Neural-network predictions for real and hypothetical materials (not calculations):

We ran ML-r2SCAN on CoPdCu (#129) and found that its perceptual lightness L* is 84.5.
We ran ML-r2SCAN on Pd₅PtAg₆ (#71) and found that its perceptual lightness L* is 80.2.
We ran ML-r2SCAN on Sc₄MgAg₂Ni (#166) and found that its perceptual lightness L* is 73.1.
We ran ML-r2SCAN on Cs₃Au₇ (#65) and found that its perceptual lightness L* is 66.0.
We ran ML-r2SCAN on Pd₅Au₄Sn (#65) and found that its perceptual lightness L* is 81.4.
When TaSnN (P3m1) is calculated with ML-r2SCAN, the perceptual lightness L* is 82.3.
We ran ML-r2SCAN on Zr₆MoCu (#139) and found that its perceptual lightness L* is 81.2.
When Sr₆CuAs₂ (#189) is calculated with ML-r2SCAN+rVV10, the perceptual lightness L* is 60.6.
We ran ML-r2SCAN on Fe₅Br₂ (#65) and found that its perceptual lightness L* is 73.0.
We ran ML-r2SCAN on Sn₇ZnAs₂ (#139) and found that its perceptual lightness L* is 86.5.
We ran ML-r2SCAN on MgMn₄Zn₂Ga₈Ag₆ (#8) and found that its perceptual lightness L* is 83.8.
When Y₈BeO₄Se₃ (#166) is calculated with ML-r2SCAN+rVV10, the perceptual lightness L* is 69.8.
When Li₂YFe₄B₉Mo (#187) is calculated with ML-r2SCAN, the perceptual lightness L* is 76.1.
When Y₁₆Nb₃RuO₄ (#8) is calculated with ML-r2SCAN, the perceptual lightness L* is 76.8.
When NiAu6Fe (Amm2) is calculated with ML-r2SCAN, the perceptual lightness L* is 84.1.
We ran ML-r2SCAN on La₃Au₂Cu₂Ge₄ (#71) and found that its perceptual lightness L* is 73.7.
We ran ML-r2SCAN on PdPtCd (P3m1) and found that its perceptual lightness L* is 81.6.
We ran ML-r2SCAN+rVV10 on PdCrSe₃ (#21) and found that its perceptual lightness L* is 70.1.
We ran ML-r2SCAN on Hf₂CoRhIn₂Al₂ (#115) and found that its perceptual lightness L* is 75.0.
We ran ML-r2SCAN on Ba₈Zr₆Ag₂Ir₃Ru₉ (#123) and found that its perceptual lightness L* is 73.4.
We ran ML-r2SCAN on MgFeIr (#129) and found that its perceptual lightness L* is 78.9.
When TaPt6Ga (P4/mmm) is calculated with ML-r2SCAN, the perceptual lightness L* is 80.8.
We ran ML-r2SCAN+rVV10 on As (Pm-3m) and found that its perceptual lightness L* is 96.6.
When Mn₃C₄Ga (#139) is calculated with ML-r2SCAN, the perceptual lightness L* is 76.8.